Estimates for ideal, clean interfaces

Within surrogate r2SCAN+rVV10, Zr (0001) on a V-terminated aluminium diboride-structured VB2 (0001) substrate (remark: this method has passed no lab check, and failed one on pairs that react) is found to have a work of separation of 4.37 J/m².
the tetragonal MnGa (001)/tetragonal Hf3Ge (100) interface was studied in surrogate r2SCAN+rVV10, where its work of separation equals 3.63 J/m².
Fm-3m HfC(100) on P4/nmm LaOBr(001) was studied in surrogate r2SCAN+rVV10 (remark: this method failed a lab check: work of separation), where its work of separation equals 0.35 J/m².
P63/mmc CaIn2P2(0001) on Fm-3m Li2Se(111) was studied in surrogate r2SCAN+rVV10, where its work of separation equals 0.61 J/m².
Within surrogate r2SCAN+rVV10, the hexagonal Ru2B3 (10-12)/cubic ScPd3 (100) interface is found to have a work of separation of 4.06 J/m².
Within surrogate r2SCAN+rVV10, the cubic YPt3 (111)/hexagonal ZnO (11-20) interface (remark: this method failed a lab check: work of separation) is found to have a work of separation of 1.94 J/m².
AgMg (110) on a MnP-structured PdSi (011) substrate was studied in surrogate r2SCAN+rVV10 (remark: this method has passed no lab check, and failed one on pairs that react), where its work of separation equals 2.25 J/m².
the fcc Al (110)/tetragonal SnO2 (110) interface was studied in surrogate r2SCAN+rVV10 (remark: this method failed a lab check: work of separation), where its work of separation equals 2.09 J/m².
the cubic YN (100)/half-Heusler LiZnN (100) interface was studied in surrogate r2SCAN+rVV10, where its work of separation equals 2.1 J/m².
Within surrogate r2SCAN+rVV10, Pm-3m TmMg(100) on Pm-3m RuAl(100) is found to have a work of separation of 4.51 J/m².
the oP10-CrB4 (001)/trigonal CaCd2Sb2 (0001) interface was studied in surrogate r2SCAN+rVV10 (remark: this method failed a lab check: work of separation), where its work of separation equals 1.57 J/m².
Within surrogate r2SCAN+rVV10, P21 Te2O5(10-1) on Fm-3m K2Se(111) is found to have a work of separation of 0.67 J/m².
Within surrogate r2SCAN+rVV10, the tetragonal TiGa3 (001)/cubic ZnS (100) interface (remark: this method failed a lab check: work of separation) is found to have a work of separation of 1.88 J/m².
V (110) on a scheelite-structured PbWO4 (001) substrate was studied in surrogate r2SCAN+rVV10 (remark: this method failed a lab check: a work of adhesion's change between two substrates), where its work of separation equals 2.58 J/m².
Pm-3m SrTl(100) on Fm-3m Ir2P(110) was studied in surrogate r2SCAN+rVV10, where its work of separation equals 2.42 J/m².
the cubic FeNi3 (110)/tetragonal BaO2 (001) interface was studied in surrogate r2SCAN+rVV10 (remark: this method failed a lab check: work of separation), where its work of separation equals 3.22 J/m².
the cubic Rb2TeCl6 (111)/zircon-type CaCrO4 (100) interface was studied in surrogate r2SCAN+rVV10, where its work of separation equals 0.44 J/m².
the orthorhombic RuB2 (100)/hexagonal YGa2 (11-20) interface was studied in surrogate r2SCAN+rVV10, where its work of separation equals 2.72 J/m².
Within surrogate r2SCAN+rVV10, Pbcn W2C(101) on Immm Rb2PtS2(001) (remark: this method failed a lab check: work of separation) is found to have a work of separation of 1.44 J/m².
Fd-3m YRh2(110) on Ibam Ba2ZnBi2(011) was studied in surrogate r2SCAN+rVV10 (remark: this method failed a lab check: work of separation), where its work of separation equals 1.99 J/m².
Within surrogate r2SCAN+rVV10, the tetragonal Cu2ZnGeS4 (001)/spinel MgSc2S4 (100) interface is found to have a work of separation of 0.71 J/m².
the hexagonal NdGa2 (0001)/tetragonal MoSi2 (101) interface was studied in surrogate r2SCAN+rVV10, where its work of separation equals 3.04 J/m².
Within surrogate r2SCAN+rVV10, the α-V2C (010)/cubic Ge (110) interface (remark: this method failed a lab check: work of separation) is found to have a work of separation of 3.33 J/m².
Within surrogate r2SCAN+rVV10, the hexagonal BN (0001)/PbFCl-type BaHCl (001) interface is found to have a work of separation of 0.25 J/m².
Within surrogate r2SCAN+rVV10, the β-Ta2N (0001)/cubic LaTe (100) interface is found to have a work of separation of 2.2 J/m².
Within surrogate r2SCAN+rVV10, the hexagonal Zr (0001)/tetragonal ScVO4 (101) interface (remark: this method failed a lab check: work of separation) is found to have a work of separation of 2.69 J/m².
the cubic BaO (100)/tetragonal AgLaOS (102) interface was studied in surrogate r2SCAN+rVV10, where its work of separation equals 1.15 J/m².
Within surrogate r2SCAN+rVV10, P-6m2 LiPd(0001) on Pm-3m PrHg(111) is found to have a work of separation of 2.48 J/m².
the hexagonal ZrNi3 (0001)/cubic Ir (111) interface was studied in surrogate r2SCAN+rVV10, where its work of separation equals 5.59 J/m².
the cubic CoAl (100)/cubic YZn (100) interface was studied in surrogate r2SCAN+rVV10, where its work of separation equals 4.34 J/m².
Within surrogate r2SCAN+rVV10, the monoclinic Ni3Sn4 (100)/M-LiTa3O8 (110) interface (remark: this method failed a lab check: work of separation) is found to have a work of separation of 0.79 J/m².
the rhombohedral LaCuO2 (11-20)/cubic AlAs (110) interface was studied in surrogate r2SCAN+rVV10, where its work of separation equals 1.1 J/m².